Estimated by a model fitted to DFT

Formula, Functional, Remark, Work of separation [J/m²]
P6222 NbSi2(0001) on Fd-3m PrMg2(111), ML-r²SCAN+rVV10, -, 2.6
BiOCl(001) grown on ScF3(110), ML-r²SCAN+rVV10, -, 0.3
Pm-3m Ti3AlC(110) on C2/m Ga2O3(100), ML-r²SCAN+rVV10, this method failed a lab check: work of separation, 2.6
YIr2(100) grown on La4Ti3O12(10-14), ML-r²SCAN+rVV10, this method failed a lab check: work of separation, 1.7
Sn-terminated SrSnO3(010) with a NiAl(110) overlayer, ML-r²SCAN+rVV10, this method failed a lab check: a work of adhesion's change between two substrates, 2
RbDyO2(0001) grown on Cu2O(111), ML-r²SCAN+rVV10, -, 0.6
R-3m Bi2Te3(0001) on Immm CsS(010), ML-r²SCAN+rVV10, -, 0.2
K2HgO2(001) grown on TaON(111), ML-r²SCAN+rVV10, -, 0.4
Li2SiO3(100) with a La(001) overlayer, ML-r²SCAN+rVV10, this method failed a lab check: a work of adhesion's change between two substrates, 0.7
AuSn(10-10) grown on SrHg(100), ML-r²SCAN+rVV10, -, 1.8
Fm-3m HfB12(110) on Pm-3m TmAu(110), ML-r²SCAN+rVV10, -, 3.6
tetragonal MoO2(001) grown on LaNi2(110), ML-r²SCAN+rVV10, -, 2.3
SnO2(110) with a Mg(0001) overlayer, ML-r²SCAN+rVV10, this method failed a lab check: a work of adhesion's change between two substrates, 2.6
Mo2N(001) grown on CrB(010), ML-r²SCAN+rVV10, -, 5.9
LaInO3(001) grown on CaCl2(010), ML-r²SCAN+rVV10, -, 1.2
Pd2Si(10-10) grown on PtCoO2(11-20), ML-r²SCAN+rVV10, -, 2.5
C2/m Nb2Se(001) on P63/mmc AuSn(10-10), ML-r²SCAN+rVV10, -, 1
Pd(111) grown on BaSnO3(110), ML-r²SCAN+rVV10, this method failed a lab check: work of separation, 1.6
MnPt(001) grown on RuO2(100), ML-r²SCAN+rVV10, -, 3.6
RbTmO2(0001) grown on Ba5Ta4O15(0001), ML-r²SCAN+rVV10, -, 0.7
PdTe(10-10) grown on TaTe4(100), ML-r²SCAN+rVV10, -, 0.4
Cmc21 WP2(010) on P21/m Nb2Se3(10-1), ML-r²SCAN+rVV10, -, 0.5
Cr5B3(112) grown on hexagonal YSi2(10-10), ML-r²SCAN+rVV10, -, 3.7
Pnma NiGe(011) on P4/mmm NbRu(110), ML-r²SCAN+rVV10, -, 3.7
SiO2(100) (P4_12_12) grown on BeTe(110), ML-r²SCAN+rVV10, -, 1.8
TiW(110) [bcc (110)] grown on Rb2ZnCl4(010), ML-r²SCAN+rVV10, this method failed a lab check: work of separation, 0.7
TiAl(001) grown on ZrTe2(0001), ML-r²SCAN+rVV10, -, 2
Ir4Si5(001) grown on Ti(10-10), ML-r²SCAN+rVV10, -, 4.7
Ir2P(110) grown on Pb2ZrTiO6(110) [perovskite (100)], ML-r²SCAN+rVV10, this method failed a lab check: work of separation, 1.5
Sc2O2S(0001) grown on KO(111), ML-r²SCAN+rVV10, -, 0.4
P63/mcm Zr5Ge3(10-10) on Pm-3m RuAl(110), ML-r²SCAN+rVV10, -, 4
P63/mmc Ti(0001) on Fm-3m Co2FeAl(110), ML-r²SCAN+rVV10, -, 4.9